Machine-learning estimates, not calculations

3C-SiC, Nb on Si's site next to Sr on C's site by surrogate HSE06 → binding energy for Nb_Si(0) + Sr_C(-1) → Nb_Si–Sr_C(-1) 1.53 eV